Machine-learning estimates (not first-principles results):

| compound | method | remark | valence band offset E_v(film) − E_v(substrate) [eV] |
|---|---|---|---|
| stannite Ag2ZnSnS4(110)/tetragonal Ga2AsP(001) [zincblende (100)] interface, coincidence cell 4 | ML-r2SCAN+rVV10 with HSE06 band edges | - | -0.67 |
| Pnma CaTiO3(100) on F-43m CdSe(110) | ML-r2SCAN+rVV10 with HSE06 band edges | - | -2.17 |
| cubic K2PdCl6(111)/trigonal Te(10-10) interface | ML-r2SCAN+rVV10 with HSE06 band edges | - | -2.19 |
| cubic PbS(110)/orthorhombic Ba3P4(010) interface | ML-r2SCAN+rVV10 with HSE06 band edges | - | -0.16 |
| P63mc BeO(10-10) on F-43m GaP(100) | ML-r2SCAN+rVV10 with HSE06 band edges | - | -3.93 |
| cubic ZnGa2O4(110)/cubic Y3Al5O12(110) interface | ML-r2SCAN+rVV10 with HSE06 band edges | - | 0.00 |
| Fm-3m KF(100) on I-42d CuBSe2(101) | ML-r2SCAN+rVV10 with HSE06 band edges | - | -3.76 |
| cubic Si(110)/tetragonal CdSnAs2(100) interface | ML-r2SCAN+rVV10 with HSE06 band edges | - | -0.15 |
| rhombohedral NaScO2(0001)/tetragonal MnF2(101) interface | ML-r2SCAN+rVV10 with HSE06 band edges | - | 2.18 |
| InSe(0001) [P6_3/mmc]/cubic CdTe(111)B interface | ML-r2SCAN+rVV10 with HSE06 band edges | - | -0.84 |
| orthorhombic InS(010)/cubic RbCaF3(110) interface | ML-r2SCAN+rVV10 with HSE06 band edges | - | 4.29 |
| cubic C(110)/tetragonal LaOBr(001) interface | ML-r2SCAN+rVV10 with HSE06 band edges | - | 0.85 |
| trigonal Se(10-10)/perovskite CaSnO3(010) interface | ML-r2SCAN+rVV10 with HSE06 band edges | - | 1.74 |
| Cmcm NaAlF4(010) on P63/mmc SrAgP(10-10) | ML-r2SCAN+rVV10 with HSE06 band edges | - | -6.83 |
| cubic Ge(100)/orthorhombic Si2N2O(110) interface | ML-r2SCAN+rVV10 with HSE06 band edges | - | 2.70 |
| cubic RbCl(110)/orthorhombic ScAlN2(010) [wurtzite (10-10)] interface, coincidence cell 2 | ML-r2SCAN+rVV10 with HSE06 band edges | - | -3.48 |
| cubic NaCl(110)/anti-Ruddlesden-Popper Ca4P2O(001) interface | ML-r2SCAN+rVV10 with HSE06 band edges | - | -3.96 |
| monoclinic InGa3N4(010) [wurtzite (11-20)]/rhombohedral Al2O3(01-12) interface | ML-r2SCAN+rVV10 with HSE06 band edges | - | 2.09 |
| hexagonal Al5C3N(0001)/cubic Ge(100) interface | ML-r2SCAN+rVV10 with HSE06 band edges | - | -1.60 |
| I-42d AgAlSe2(110) on F-43m BN(110) | ML-r2SCAN+rVV10 with HSE06 band edges | - | 1.62 |
| rhombohedral ZnGeO3(0001)/hexagonal MoS2(0001) interface, coincidence cell 2 | ML-r2SCAN+rVV10 with HSE06 band edges | - | -1.29 |
| hexagonal Si3N4(10-10)/orthorhombic BaTiO3(010) interface, coincidence cell 2 | ML-r2SCAN+rVV10 with HSE06 band edges | - | 1.78 |
| Ruddlesden-Popper Ba2ZrS4(001)/tetragonal CaMoO4(001) interface | ML-r2SCAN+rVV10 with HSE06 band edges | - | 2.78 |
| Fm-3m RbF(100) on F-43m CuI(110) | ML-r2SCAN+rVV10 with HSE06 band edges | - | -2.38 |
| PbFCl-type CaHBr(001)/cuprite Cu2O(110) interface | ML-r2SCAN+rVV10 with HSE06 band edges | - | -3.09 |
| trigonal BaMg2Bi2(0001)/cubic Cu3TaS4(100) interface | ML-r2SCAN+rVV10 with HSE06 band edges | - | 2.43 |
| P63/mmc WS2(0001) on Fd-3m MgAl2O4(110) | ML-r2SCAN+rVV10 with HSE06 band edges | - | 2.36 |
| cubic Ag3PO4(110)/olivine-type Ca2GeO4(100) interface | ML-r2SCAN+rVV10 with HSE06 band edges | - | 1.30 |
| monoclinic Ag2SiS3(10-1)/monoclinic Gd3BiO3(100) interface, coincidence cell 2 | ML-r2SCAN+rVV10 with HSE06 band edges | 4f levels left out | -2.61 |
| hexagonal ScAl3C3(10-10)/orthorhombic Ag3PS4(010) interface | ML-r2SCAN+rVV10 with HSE06 band edges | - | 1.08 |
| Ia-3 Gd2O3(110) on 4H SiC(11-20) | ML-r2SCAN+rVV10 with HSE06 band edges | 4f levels left out | -2.47 |
| orthorhombic InS(100)/cubic BeSe(100) interface | ML-r2SCAN+rVV10 with HSE06 band edges | - | -0.93 |